In place of calculations or measurements, all entries below give a machine-learned model's estimate of what the named method would yield. Some random noise has been added.

Property: complex binding energy (neutral pair from neutral constituents, positive means attraction); system: substitutional carbon on the aluminum site paired with an aluminum interstitial in theta-Al2O3; ML-predicted HSE06 value: about 3.52 eV.
If ML-predicted HSE06 is used for H on N's site next to Sn on B's site in h-BN (P63/mmc), the resulting binding energy E_b (> 0 is attractive) for neutral pair from neutral constituents is 7.5 eV.
Checked the ML-predicted r2SCAN relaxed work of separation (impurity left on the energetically preferred surface) for the tantalum(110)/aluminum fluoride (01-12) interface after the addition of 7.3e14 boron atoms per square centimetre (remark: not checked against measurements) and got 0.3 J/m².
Here the bulk-to-interface segregation energy for substitutional arsenic at the interface of lanthanum monogermanide on SiGe(001) (remark: an idealized interface) is given by ML-predicted r2SCAN as about -0.6 eV.
If ML-predicted HSE06 is used for a Ba_Si-Mn_i pair in diamond cubic Si (Fd-3m), the resulting binding energy (positive if they attract) (between neutral defects) is 2.7 eV.
The ML-predicted r2SCAN+rVV10 prediction for the work of separation (relaxed separated slabs minus the joined interface, per unit area, with the impurity on its preferred side) of scandium(0001)/vanadium monoboride (101) with sulfur impurities at 3.0e14 cm⁻² between film and substrate (remark: this method has passed no lab check, and failed one on pairs that react) is 3.7 J/m².
The ML-predicted r2SCAN value of the segregation energy (best interface site versus semiconductor bulk, negative values favour pile-up) for a single indium atom replacing Si in the interfacial region of yttrium diboride (relaxed from COD 1510853)/silicon(111) (remark: an idealized interface) is -0.7 eV.
Q: What is the ML-predicted HSE06 complex binding energy (neutral pair from neutral constituents, positive = bound) for a pair made of a tantalum atom occupying a scandium lattice site and sulfur in an interstitial position in C-type scandium sesquioxide? A: 4.9 eV.
For the impurity-modified work of separation for the antimony(0001)/ruthenium diboride (110) stack with boron at 5.3 atoms per nm² between the layers (remark: this method has passed no lab check, and failed one on pairs that react), the ML-predicted r2SCAN+rVV10 value is about 0.9 J/m².
Entry for a substitutional nickel impurity adjacent to a substitutional bismuth impurity in Si: ML-predicted HSE06 binding energy (neutral defects, positive if bound) = 1.7 eV.
Next is selenium occupying one Ge site sitting between the lanthanum monosilicide film and the germanium(110) surface (remark: an idealized interface), where ML-predicted r2SCAN puts the interface segregation energy (referenced to the dopant inside the semiconductor, negative if the best interface site attracts it) at -3.2 eV.
ML-predicted HSE06 puts the E_bind for neutral pair from neutral constituents (positive if bound) for a complex of Te at a substitutional site and N at a substitutional site in germanium at 2.0 eV.
System: Mo-site Mn next to a vacant S site in 2H-molybdenum(IV) sulfide (No. 194); functional: ML-predicted HSE06; binding energy (energy released on pairing) for neutral defects: 1.8 eV.
What does ML-predicted r2SCAN+rVV10 give for the work of separation after relaxation of the titanium aluminide (101)/calcium fluoride (111) interface with 4.9e14 atoms/cm² of titanium (remark: this method failed a lab check: a work of adhesion's change between two substrates)? 0.9 J/m².
The entry for a Cu-for-Al substitution paired with a Bi-for-O substitution (CuAl–BiO) in θ-Al₂O₃ (C2/m, #12) records the ML-predicted HSE06 association energy (energy released on pairing) for neutral pair from neutral constituents as 3.9 eV.
Estimated binding energy (positive if they attract) (between neutral defects) for the cadmium–chlorine complex (Cd(Be)–Cl(O)) in wurtzite BeO (ML-predicted HSE06): 0.9 eV.
